Estimates, from a fitted model

# ML-estimated C_13 [GPa]; ML-estimated ΔH_f [eV atom⁻¹]; ML-estimated melting temperature T_m [K]; ML-estimated Debye temperature [kelvin]
Pb₄AgO₄F (No. 85) 21, -1.2, 980, 155
Li₂SrO₂ 43, -2.4, 1800, 550
Mo₅P₃ 180, -0.53, 2100, 460
PdBiCa 53, -0.8, 1300, 197
GeC (No. 186) 54, 0.12, 2000, 738
Se2Sb 16, -0.21, 830, 172
CaCl₆Ge 9, -1.7, 560, 202
Ni₀.₃₀₆Zn₀.₇₁₄O₂ 110, -1.0, 1100, 494
SrRu₀.₂Mn₀.₈O₃ 90, -2.5, 1700, 461
Li₆GeSeO₈ 44, -2.0, 1200, 551
PtHfCl₆ 8, -1.5, 760, 153
Mn₂DyP₂ 46, -1.0, 1800, 364
Tm₄Sr₆Si₇O₂₆ 69, -3.5, 2000, 482
Nd₂SiO₅ 80, -3.7, 2200, 418
CsK(NH2)2 7.4, -0.32, 520, 231
CoHSe₂ (No. 194) 33, -0.29, 930, 273